Machine-learning estimates for possibly hypothetical materials (not simulated directly):

osmium (0001) deposited on strontium fluoride (110) by ML-r²SCAN+rVV10 with HSE06 band edges → n-type SBH 4.16 eV
indium monoselenide (0001) (P6_3/mmc)/cubic calcium fluoride (111) by ML-r²SCAN+rVV10 with HSE06 band edges → valence band lineup (InSe measured from CaF2) 3.93 eV
InP/Zn0.375Cd0.625S0.625Se0.375 on InAs0.25P0.75(110) by ML-HSE06 with spin–orbit coupling (remark: this method failed a lab check) → conduction band lineup (Zn0.375Cd0.625S0.625Se0.375 measured from InP) -0.11 eV
Cu2Mg7S8 (P-3m1, no. 164) by ML-r²SCANh → E_form -1.44 eV per atom
TiSi2 on diamond(111) by ML-DFT (r2SCAN) → interface energy E_int 2.93 J m⁻²
amorphous Zr55Si28Hf17 oxide by ML-r²SCAN+rVV10 (remark: a learned potential made the glass) → ΔEf -3.46 eV per atom
AcBiO3 (R-3, no. 148) by ML-hybrid DFT (HSE06) → optical permittivity ε_opt 4.37
CsNaMg8Sb2Te6 (P-3m1, no. 164), Na antisite on the Cs site (NaCs) by ML-r²SCAN with HSE06 band edges (remark: further charges may be stable) → (0/+1) CTL above the VBM 0.01 eV
SnC6P2H18Cl4 (010) (P2_1/c, no. 14) by ML-r²SCAN+rVV10 → IP 6.31 eV
Ta3Co2SbO10 (Pbcm, no. 57) by ML-r²SCAN+U, with HSE06's ε∞ → static dielectric constant ε0 31.4
LaCoCuAl5 (Imm2) by ML-DFT (r2SCAN) → incompressibility 98 GPa
TiNbCrGaSi6Sn (P-1, no. 2) by ML-r²SCAN, quasi-harmonic to first order → mean linear thermal expansion coefficient at 300 K from r2SCAN 10.5 ×10⁻⁶ K⁻¹
C9H10ClCuNO3P (P-1, no. 2) by ML-r²SCAN+rVV10 → hole effective mass 15.7 m0
Pb2Nb5N4 (Immm) by ML-r²SCAN+rVV10 → E_form -0.88 eV per atom
ErNiSi3 (Cmmm, no. 65) by ML-DFT (r2SCAN) → Drude plasma energy ħΩ_p 4.21 eV
SnGe2Si (I-42d, no. 122), vacancy-mediated Si self-diffusion, ion charge: 3, path: the easiest by ML-r²SCAN on a learned potential's paths → barrier height for migration 1.25 eV
a-ZrO2/crystalline palladium monocarbide interface by ML-DFT (r2SCAN) (remark: a learned potential made the glass) → unrelaxed interfacial separation energy per unit area 1.76 J m⁻²
monoclinic yttrium orthosilicate (11-1)/trigonal BaMg2Bi2 (0001) by ML-r²SCAN+rVV10 with HSE06 band edges → valence band lineup (Y2SiO5 measured from BaMg2Bi2) -4.75 eV
Hf2O (P6_3mc, no. 186) by ML-hybrid DFT (HSE06) → estimated energy gap 0.00 eV
KCuP2Se5 (P2_1/c, no. 14) by ML-r²SCAN+rVV10 → shear modulus G 9.9 GPa
NiAuIn (211) (Imma, no. 74) by ML-DFT (r2SCAN) → workfunction 4.49 eV
thallium (0001) deposited on tantalum pentoxide (111) by ML-r²SCAN+rVV10 with HSE06 band edges → n-type SBH 0.78 eV
Y4ScIr5 (P4/mmm) by ML-DFT (r2SCAN) → E_form -0.90 eV per atom
BL FeTe2 by ML-r²SCAN+rVV10 (remark: this method failed a lab check) → work of separation 0.446 J m⁻²